Surrogate-model predictions

At the ML-predicted r2SCAN+rVV10 level, the V3B2(110) [P4/mbm]/BaTiO3(210) [P4mm] interface (remark: this method failed a lab check: work of separation) shows a work per unit area to separate the interface into two free surfaces of 2.73 J/m².
At the ML-predicted r2SCAN+rVV10 level, Pm-3m NiAl(110) on Fm-3m VN(100) shows a work per unit area to separate the interface into two free surfaces of 1.68 J/m².
At the ML-predicted r2SCAN+rVV10 level, an In(101)/rhombohedral MoB2-structured MoB2(01−12) stack (remark: this method has passed no lab check, and failed one on pairs that react) shows a reversible work per unit area to separate the interface into two free surfaces of 2.3 J/m².
According to ML-predicted r2SCAN+rVV10, an Au(001)/orthorhombic perovskite-structured CaZrO3(001) stack (remark: this method failed a lab check: a work of adhesion's change between two substrates) has a reversible work per unit area to separate the interface into two free surfaces of 0.94 J/m².
At the ML-predicted r2SCAN+rVV10 level, the NiSi2(111) [Fm-3m]/Sc5Ge3(0001) [P63/mcm] interface shows a work per unit area to separate the interface into two free surfaces of 2.53 J/m².
At the ML-predicted r2SCAN+rVV10 level, the W(100) [Pm-3n]/BaS(100) [Fm-3m] interface (remark: this method failed a lab check: work of separation) shows a work per unit area to separate the interface into two free surfaces of 1.35 J/m².
At the ML-predicted r2SCAN+rVV10 level, F-43m InSb(111)A on P63/mmc BaAgSb(0001) shows a work per unit area to separate the interface into two free surfaces of 0.94 J/m².
According to ML-predicted r2SCAN+rVV10, I4/mcm Hf2Ge(112) on C2/m Nb6C5(11-1) has a work per unit area to separate the interface into two free surfaces of 4.03 J/m².
According to ML-predicted r2SCAN+rVV10, the YNbO4(010) [C2/c]/AlP(110) [F-43m] interface has a work per unit area to separate the interface into two free surfaces of 1.05 J/m².
According to ML-predicted r2SCAN+rVV10, the Cu(111) [Fm-3m]/CaMg2N2(10-11) [P-3m1] interface (remark: this method failed a lab check: work of separation) has a work per unit area to separate the interface into two free surfaces of 1.28 J/m².
At the ML-predicted r2SCAN+rVV10 level, the Mo3Si(100) [Pm-3n]/CuAu3(100) [Pm-3m] interface shows a work per unit area to separate the interface into two free surfaces of 3.67 J/m².
According to ML-predicted r2SCAN+rVV10, the GaN(10-10) [P63mc]/MgPdF6(01-12) [R-3] interface has a work per unit area to separate the interface into two free surfaces of 1.16 J/m².
According to ML-predicted r2SCAN+rVV10, the ScAl3(111) [Pm-3m]/ScPd3(111) [Pm-3m] interface has a work per unit area to separate the interface into two free surfaces of 3.69 J/m².
According to ML-predicted r2SCAN+rVV10, the MoO2(001) [P42/mnm]/NiMnSb(111) [F-43m] interface has a work per unit area to separate the interface into two free surfaces of 2.57 J/m².
At the ML-predicted r2SCAN+rVV10 level, P63/mmc Sr(0001) on P21/c NdCuS2(001) (remark: this method failed a lab check: work of separation) shows a work per unit area to separate the interface into two free surfaces of 1.34 J/m².
According to ML-predicted r2SCAN+rVV10, the NbB(001) [Cmcm]/WC(10-10) [P-6m2] interface has a work per unit area to separate the interface into two free surfaces of 4.21 J/m².
According to ML-predicted r2SCAN+rVV10, Fm-3m Al(100) on I4/mmm XeF2(101) (remark: this method failed a lab check: work of separation) has a work per unit area to separate the interface into two free surfaces of 3.36 J/m².
According to ML-predicted r2SCAN+rVV10, the MoP(0001) [P-6m2]/NbN(100) [Fm-3m] interface has a work per unit area to separate the interface into two free surfaces of 3.5 J/m².
According to ML-predicted r2SCAN+rVV10, Ru(0001) on SrSnO3(001) (orthorhombic perovskite structure) (remark: this method failed a lab check: a work of adhesion's change between two substrates) has a reversible work per unit area to separate the interface into two free surfaces of 2.18 J/m².
At the ML-predicted r2SCAN+rVV10 level, the TiB(101) [Pnma]/ZrNi3(10-11) [P63/mmc] interface shows a work per unit area to separate the interface into two free surfaces of 4.88 J/m².
At the ML-predicted r2SCAN+rVV10 level, the SrPd2(111) [Fd-3m]/Na2Se(111) [Fm-3m] interface (remark: this method failed a lab check: work of separation) shows a work per unit area to separate the interface into two free surfaces of 0.79 J/m².
According to ML-predicted r2SCAN+rVV10, the In(110) [I4/mmm]/NiMnSb(110) [F-43m] interface has a work per unit area to separate the interface into two free surfaces of 1.53 J/m².
According to ML-predicted r2SCAN+rVV10, F-43m ScAuSn(110) on Pa-3 ZnSe2(110) has a work per unit area to separate the interface into two free surfaces of 2.1 J/m².
According to ML-predicted r2SCAN+rVV10, P4/mmm MnPt(001) on Cmcm LaRh(010) has a work per unit area to separate the interface into two free surfaces of 2.89 J/m².